crystal  symmetry  method  effective mass of holes in the c direction [m_0]
orthorhombic CaO4Y2  #63  ML-DFT (r2SCAN)  1.25
orthorhombic sodium perchlorate  #62  ML-DFT (r2SCAN)  11.2
tetragonal Mo2O8TaY  #119  ML-DFT (r2SCAN)  3.6
Mg2MnWO6  P21/c  ML-r²SCAN+U  7.3
CsCrO3Cl  Pnma  ML-DFT (r2SCAN)  14.3
triclinic Ba2MgS5Sn  #2  ML-r²SCAN+rVV10  2.02
SrCoRuO6  P312  ML-r²SCAN+U  10.1
tetragonal CuInSiTe4  #82  ML-r²SCAN+rVV10  0.64
monoclinic F4TiTl  #15  ML-r²SCAN+U  11.8
rhombohedral tribarium tungstate  #148  ML-DFT (r2SCAN)  8.2
monoclinic Br18Cs2Hf3KNa3  #14  ML-r²SCAN+rVV10  7.9
orthorhombic CsPZn  #64  ML-r²SCAN+rVV10  1.05